Surrogate-model predictions

film of cubic Ge(100) on cubic SrO(100)
functional: ML-r2SCAN+rVV10
work of separation: 0.72 J/m²

film of cubic TbHg(100) on bcc Cs(110)
functional: ML-r2SCAN+rVV10
work of separation: 0.61 J/m²

film of α-SnWO₄(010) on cubic AlP(110)
functional: ML-r2SCAN+rVV10
work of separation: 0.6 J/m²

film of cubic NbC(100) on cubic InAs(100)
functional: ML-r2SCAN+rVV10
remark: this method failed a lab check: work of separation
work of separation: 1.07 J/m²

Fd-3m ZnGa2O4(110) on Pmmn CrSBr(001)
functional: ML-r2SCAN+rVV10
work of separation: 0.34 J/m²

Zr(0001) on MgGa2O4(001) (spinel structure)
functional: ML-r2SCAN+rVV10
remark: this method failed a lab check: a work of adhesion's change between two substrates
work of separation: 2.37 J/m²

film of hexagonal InN(0001)B on tetragonal ZrO₂(101)
functional: ML-r2SCAN+rVV10
work of separation: 2.62 J/m²

K(110) on PtCoO2(01−12) (delafossite structure)
functional: ML-r2SCAN+rVV10
remark: this method has passed no lab check, and failed one on pairs that react
work of separation: 1.22 J/m²

film of trigonal Te(10-10) on trigonal Mg₃Nb₆O₁₁(01-12)
functional: ML-r2SCAN+rVV10
work of separation: 1.47 J/m²

Cmce Ga(001) on Fm-3m ThO2(110)
functional: ML-r2SCAN+rVV10
remark: this method failed a lab check: work of separation
work of separation: 0.88 J/m²

film of oP₁₀-CrB₄(101) on WC-type ZrTe(10-10)
functional: ML-r2SCAN+rVV10
work of separation: 1.29 J/m²

film of tetragonal CuGaSe₂(101) on zinc-blende AlSb(110)
functional: ML-r2SCAN+rVV10
work of separation: 0.74 J/m²

P6/mmm NdGa2(10-12) on Pm-3m YAg(110)
functional: ML-r2SCAN+rVV10
work of separation: 2.06 J/m²

film of rock-salt TbTe(100) on scheelite-type ZrGeO₄(001)
functional: ML-r2SCAN+rVV10
remark: this method failed a lab check: work of separation
work of separation: 1.18 J/m²

Tl(0001)/Li-terminated γ-LiAlO2-type LiAlO₂(101)
functional: ML-r2SCAN+rVV10
remark: this method failed a lab check: a work of adhesion's change between two substrates
work of separation: 0.37 J/m²

film of rhombohedral Bi₄Se₃(0001) on trigonal SrZn₂P₂(0001)
functional: ML-r2SCAN+rVV10
remark: this method failed a lab check: work of separation
work of separation: 0.58 J/m²

film of cubic HfC(100) on orthorhombic IrSi(101)
functional: ML-r2SCAN+rVV10
work of separation: 2.93 J/m²

film of α-Pt₂Si(101) on cubic LaSn₃(100)
functional: ML-r2SCAN+rVV10
work of separation: 2.46 J/m²

film of L12 NbIr₃(100) on tetragonal BaWO₄(001)
functional: ML-r2SCAN+rVV10
remark: this method failed a lab check: work of separation
work of separation: 1.88 J/m²

Fd-3m LuRh2(111) on P-3m1 La2O3(0001)
functional: ML-r2SCAN+rVV10
remark: this method failed a lab check: work of separation
work of separation: 1.49 J/m²

film of trigonal Ag₂F(10-10) on rutile RuO₂(101)
functional: ML-r2SCAN+rVV10
work of separation: 1.28 J/m²

Pm-3m TiRu(100) on P63mc CdSe(10-10)
functional: ML-r2SCAN+rVV10
remark: this method failed a lab check: work of separation
work of separation: 1.89 J/m²

film of fcc Pd(100) on rutile IrO₂(100)
functional: ML-r2SCAN+rVV10
work of separation: 2.42 J/m²

film of rhombohedral Ni₃C(01-12) on TiSi₂(001) (Cmcm)
functional: ML-r2SCAN+rVV10
work of separation: 4.04 J/m²